Rough figures, taken from calculations and perturbed at random

Within approximate HSE, magnesium replacing scandium neighboring magnesium replacing scandium (MgSc–MgSc) in cubic scandium oxide is found to have a binding energy (positive if they attract) (between neutral defects) of 1 eV. Beryllium replacing silicon neighboring boron replacing silicon (BeSi–BSi) in 4H-silicon carbide (P6₃mc, hexagonal) was studied in approximate HSE, where its transition level above valence band (-1/-2) equals 1.72 eV. Yttrium replacing zirconium neighboring gallium replacing hafnium (YZr–GaHf) in HZO (Pc, monoclinic) (long-range-ordered alloy) was studied in approximate HSE (remark: the host may rearrange around Ga_Hf–Y_Zr(+1); the host may rearrange around Ga_Hf(+1)), where its binding energy (positive if they attract) (Ga_Hf(+1) + Y_Zr(0) → Ga_Hf–Y_Zr(+1)) equals 1.47 eV. Within approximate HSE, oxygen replacing nitrogen neighboring gallium replacing aluminum (ON–GaAl) in wurtzite aluminum nitride is found to have a binding energy (positive if they attract) (Fermi level at the conduction band's bottom) of 1.01 eV.